* amorphous ZrO₂-doped TiO₂ (18 mol% ZrO₂): ML-r2SCAN with HSE06's shift (remark: a learned potential made the glass; this method failed a lab check) estimated Tauc gap 4.05 eV